Surrogate-model predictions for materials that may not exist (not simulated directly)

We ran ML-DFT-r2SCAN on Tb3ThC2 [R-3m] and found that its bulk modulus is 65 GPa.